Output of a DFT surrogate for possibly hypothetical materials

With ML-r2SCAN with HSE06 band edges, we obtain for the interface between TaB and 6H-SiC(0001) (remark: this method failed a lab check) an n-type SBH of 1.1 eV. With ML-DFT (r2SCAN), we obtain for tetragonal Sc5Rh4Si10 (space group P4/mbm) an incompressibility of 142 GPa.